Calculated results with some random noise added

## 4H-SiC (P63mc), B on Si's site next to Ga on Si's site
approximate HSE06 results
pair binding energy at total charge 0: 0.45 eV